Compound; Space group; System; Theory; E_vac − E_CBM [eV]
Fe3H4C3O8; P-1; (011)-oriented surface, from the bulk band edges; ML-HSE06; 2.16